Output of a DFT surrogate (not calculations)

C14H14Cl6N2O6S2 (P-1); ML-r²SCAN with spin–orbit coupling; conduction spin splitting 0.0 meV
Sr5N2S2 (C2/m); ML-r²SCAN with spin–orbit coupling; conduction spin splitting 0.0 meV
orthorhombic UPaKO₆ (Imma, orthorhombic); ML-r²SCAN with spin–orbit coupling; conduction spin splitting 0.0 meV
cubic K₂Ge₂O₃ (I2₁3, cubic); ML-r²SCAN with spin–orbit coupling; conduction spin splitting 11.6 meV
Y2Te2O (R-3m); ML-r²SCAN with spin–orbit coupling; conduction spin splitting 0.0 meV
monoclinic KMnB₃F₁₂ (Cm, monoclinic); ML-r²SCAN with spin–orbit coupling; conduction spin splitting 0.0 meV
Lu6TeO12 (R-3); ML-r²SCAN with spin–orbit coupling; conduction spin splitting 0.0 meV
monoclinic Mg₃NaCsO₄ (Cm, monoclinic); ML-r²SCAN with spin–orbit coupling; conduction spin splitting 0.0 meV
monoclinic Sb₁₈H₁₄Te (C2/c, monoclinic); ML-r²SCAN with spin–orbit coupling; conduction spin splitting 0.0 meV
monoclinic C₄H₄MoCl₂N₆ (C2/c, monoclinic); ML-r²SCAN with spin–orbit coupling; conduction spin splitting 0.0 meV
cubic Na₃SBr (Pm3̄m, cubic); ML-r²SCAN with spin–orbit coupling; conduction spin splitting 0.0 meV
orthorhombic GaAsSe (Pnma, orthorhombic); ML-r²SCAN with spin–orbit coupling; conduction spin splitting 0.0 meV
K3Mo3H8C2S7N (P1); ML-r²SCAN with spin–orbit coupling; conduction spin splitting 0.8 meV
CsRb2U3O12 (R-3m); ML-r²SCAN with spin–orbit coupling; conduction spin splitting 0.0 meV
CsKCeS3 (P21/m); ML-r²SCAN with spin–orbit coupling; conduction spin splitting 0.0 meV
triclinic C₁₄H₂₄AuKN₂O₆S₂ (P1̄, triclinic); ML-r²SCAN with spin–orbit coupling; conduction spin splitting 0.0 meV
triclinic PuSeBr₂ (P1̄, triclinic); ML-r²SCAN with spin–orbit coupling; conduction spin splitting 0.0 meV
tetragonal Sc₂O₂BrCl (P4mm, tetragonal); ML-r²SCAN with spin–orbit coupling; conduction spin splitting 0.0 meV
monoclinic Fe₃U₄Ca₃O₁₈ (C2/c, monoclinic); ML-r²SCAN with spin–orbit coupling; conduction spin splitting 0.0 meV
monoclinic IrSc₂Li₃O₆ (C2/m, monoclinic); ML-r²SCAN with spin–orbit coupling; conduction spin splitting 0.0 meV
PtAs2 (P21/c); ML-r²SCAN with spin–orbit coupling; conduction spin splitting 0.0 meV
PdGeTeSe2 (C2/m); ML-r²SCAN with spin–orbit coupling; conduction spin splitting 0.0 meV
rhombohedral AlCr₂FrF₆ (R3̄, rhombohedral); ML-r²SCAN with spin–orbit coupling; conduction spin splitting 0.0 meV
C8H16F4O2Te (P-1); ML-r²SCAN with spin–orbit coupling; conduction spin splitting 0.0 meV